Surrogate-model predictions

Ti2AlC(0001) (P6_3/mmc) grown on HfGeTe4(010) (Cmc2_1); surrogate r²SCAN+rVV10 (remark: this method failed a lab check: work of separation); work of separation: 2.7 J/m²
Sn(100)/polar orthorhombic hafnia-type ZrO2(100) interface; surrogate r²SCAN+rVV10 (remark: this method failed a lab check: a work of adhesion's change between two substrates); work of separation: 0.5 J/m²